compound	symmetry	functional	F_vib(50 K) [meV per atom]
LaInCS	R-3m, No. 166	ML-r2SCAN	40.4
Sc4In4SnPb3F24	P4/mmm	ML-r2SCAN+rVV10	39.2